{"compound": "Ta3In9SiRu3", "space_group": "I4/mmm", "system": "In and Ru on each other's sites, charge: 0", "method": "ML-r2SCAN", "energy cost of swapping two nearby atoms [eV]": 2.06}